ML estimates for real and hypothetical materials (not calculations)

| crystal | symmetry | case | theory | remark | result |
|---|---|---|---|---|---|
| cubic ZnGe | P2₁3 | - | ML-PBEsol | - | shear modulus 27.1 GPa |
| Te-Ge-Sb glass (22 at.% Ge and 11 at.% Sb, balance Te) | - | - | ML-r²SCAN+rVV10 | a learned potential made the glass | Young's modulus 21.4 GPa |
| monoclinic LaMg₂SbO₆ | P2₁/c | neutral oxygen monovacancy, O-rich limit | ML-r2SCAN | - | formation energy 4.29 eV |
| 1L-BiOBr on an Au(110) electrode | - | - | ML-r²SCAN+rVV10 with HSE06 band edges | this method failed a lab check | electron barrier -0.28 eV |